Machine-learning estimates, not calculations

According to estimated HSE06, the fluorine–nitrogen complex (F(i)–N(i)) in 4H-SiC [P63mc] has an association energy (neutral defects, energy released on pairing) of 2.77 eV.
At the surrogate HSE06 level, the carbon–niobium complex (CHf–NbHf) in m-HfO2 shows an association energy ((C(Hf)-Nb(Hf))′′′′ from C(Hf)′′′ + Nb(Hf)′, energy released on pairing) of 0.47 eV.